Estimates for ideal, clean interfaces

When ZrSi(001) deposited on AuZn(110) is calculated with estimated r2SCAN+rVV10, the work of interfacial separation is 2.57 J m-2.